{"formula": "Rb2FePuO6", "sg": "No. 225", "xc": "ML-HSE06", "estimated E_g [eV]": 2.21}
{"formula": "SrSe2O5", "sg": "P-1", "xc": "ML-HSE06", "estimated E_g [eV]": 4.81}